glassy Se-P-Te (12 at.% P and 8 at.% Te, balance Se) by ML-r2SCAN+rVV10 (remark: a learned potential made the glass) → formation energy 0.08 eV/atom
glassy S-Se-Hf (42 at.% Se and 12 at.% Hf, balance S) by ML-r2SCAN+rVV10 (remark: a learned potential made the glass) → formation energy -0.27 eV/atom
amorphous Ta91Zr6Ti3 oxide by ML-r2SCAN+rVV10 (remark: a learned potential made the glass) → formation energy -3.07 eV/atom
glassy calcium silicon hafnium oxide (Si/(Ca+Si+Hf) = 0.41, Hf/(Ca+Si+Hf) = 0.16) by ML-r2SCAN+rVV10 (remark: a learned potential made the glass) → formation energy -3.30 eV/atom
a-Zn-Hf (39 at.% Hf, balance Zn) by ML-r2SCAN (remark: a learned potential made the glass) → formation energy -0.16 eV/atom
glassy boron lanthanum aluminum tantalum oxide (La/(B+La+Al+Ta) = 0.21, Al/(B+La+Al+Ta) = 0.2, Ta/(B+La+Al+Ta) = 0.19) by ML-r2SCAN+rVV10 (remark: a learned potential made the glass) → formation energy -3.07 eV/atom
amorphous Sr92Al8 oxide by ML-r2SCAN+rVV10 (remark: a learned potential made the glass) → formation energy -2.94 eV/atom
glassy lead hafnium phosphorus oxide (Hf/(Pb+Hf+P) = 0.3, P/(Pb+Hf+P) = 0.09) by ML-r2SCAN+rVV10 (remark: a learned potential made the glass) → formation energy -2.32 eV/atom
amorphous Sn97Ba3 oxynitride with 19% N by ML-r2SCAN+rVV10 (remark: a learned potential made the glass) → formation energy -1.50 eV/atom
glassy zirconium bismuth hafnium oxide (Bi/(Zr+Bi+Hf) = 0.3, Hf/(Zr+Bi+Hf) = 0.13) by ML-r2SCAN+rVV10 (remark: a learned potential made the glass) → formation energy -3.04 eV/atom
glassy indium zinc tungsten oxide (Zn/(In+Zn+W) = 0.25, W/(In+Zn+W) = 0.18) by ML-r2SCAN+rVV10 (remark: a learned potential made the glass) → formation energy -1.86 eV/atom
glassy ITZO (Zn:In:Sn = 79:11:10) by ML-r2SCAN+rVV10 (remark: a learned potential made the glass) → formation energy -1.60 eV/atom
glassy Se-Ge-Te-Ga (21 at.% Ge, 16 at.% Te and 9 at.% Ga, balance Se) by ML-r2SCAN+rVV10 (remark: a learned potential made the glass) → formation energy -0.22 eV/atom
glassy bismuth niobium germanium oxide (Nb/(Bi+Nb+Ge) = 0.41, Ge/(Bi+Nb+Ge) = 0.13) by ML-r2SCAN+rVV10 (remark: a learned potential made the glass) → formation energy -2.14 eV/atom
amorphous Ge11Se59Te30 by ML-r2SCAN+rVV10 (remark: a learned potential made the glass) → formation energy 0.00 eV/atom
glassy hafnium indium oxide (In/(Hf+In) = 0.4) by ML-r2SCAN+rVV10 (remark: a learned potential made the glass) → formation energy -3.01 eV/atom
glassy titanium magnesium aluminum oxide (Mg/(Ti+Mg+Al) = 0.31, Al/(Ti+Mg+Al) = 0.3) by ML-r2SCAN+rVV10 (remark: a learned potential made the glass) → formation energy -3.20 eV/atom
glassy Si-Ta-H-O (28 at.% Ta, 19 at.% H and 3 at.% O, balance Si, 2.188 g/cm3) by ML-r2SCAN+rVV10 (remark: a learned potential made the glass) → formation energy -0.04 eV/atom
glassy germanium tellurium aluminum oxide (Ge$_{0.91}$Te$_{0.06}$Al$_{0.03}$O$_{1.985}$) by ML-r2SCAN+rVV10 (remark: a learned potential made the glass) → formation energy -1.72 eV/atom
amorphous Al33Zr32Hf19Ti16 oxynitride with 12% N by ML-r2SCAN+rVV10 (remark: a learned potential made the glass) → formation energy -3.24 eV/atom
amorphous Ge37Ga20Te43 by ML-r2SCAN+rVV10 (remark: a learned potential made the glass) → formation energy -0.05 eV/atom
glassy silicon strontium oxide (Sr/(Si+Sr) = 0.32) by ML-r2SCAN+rVV10 (remark: a learned potential made the glass) → formation energy -3.12 eV/atom
glassy sodium aluminum titanium oxide (Al/(Na+Al+Ti) = 0.33, Ti/(Na+Al+Ti) = 0.29) by ML-r2SCAN+rVV10 (remark: a learned potential made the glass) → formation energy -2.95 eV/atom
a-Fe-Ni-B-Ge (25 at.% Ni, 23 at.% B and 6 at.% Ge, balance Fe) by ML-r2SCAN (remark: a learned potential made the glass) → formation energy -0.03 eV/atom
glassy Te-Ge-Se (33 at.% Ge and 8 at.% Se, balance Te) by ML-r2SCAN+rVV10 (remark: a learned potential made the glass) → formation energy 0.04 eV/atom
amorphous Zr53Sn35Sb12 oxide by ML-r2SCAN+rVV10 (remark: a learned potential made the glass) → formation energy -2.72 eV/atom
amorphous Si74Ca16Sr10 oxynitride with 27% N by ML-r2SCAN+rVV10 (remark: a learned potential made the glass) → formation energy -2.54 eV/atom
glassy Sb-As-Te-Se (30 at.% As, 24 at.% Te and 15 at.% Se, balance Sb) by ML-r2SCAN+rVV10 (remark: a learned potential made the glass) → formation energy 0.04 eV/atom
glassy yttrium aluminum niobium oxide (Al/(Y+Al+Nb) = 0.24, Nb/(Y+Al+Nb) = 0.22) by ML-r2SCAN+rVV10 (remark: a learned potential made the glass) → formation energy -3.51 eV/atom
glassy lanthanum aluminum zirconium hafnium oxide (Al/(La+Al+Zr+Hf) = 0.24, Zr/(La+Al+Zr+Hf) = 0.19, Hf/(La+Al+Zr+Hf) = 0.04) by ML-r2SCAN+rVV10 (remark: a learned potential made the glass) → formation energy -3.63 eV/atom
glassy Te-Si-Se (32 at.% Si and 22 at.% Se, balance Te) by ML-r2SCAN+rVV10 (remark: a learned potential made the glass) → formation energy -0.11 eV/atom
a-Fe-Si-Zr-P (17 at.% Si, 7 at.% Zr and 5 at.% P, balance Fe) by ML-r2SCAN (remark: a learned potential made the glass) → formation energy -0.14 eV/atom